Estimates for ideal, clean interfaces

compound & functional & remark & work of interfacial separation [J/m²] \\
\hline
hexagonal WC (10-11)/trigonal Sm2O2Se (01-11) interface & surrogate r2SCAN+rVV10 & this method failed a lab check: work of separation & 2.13 \\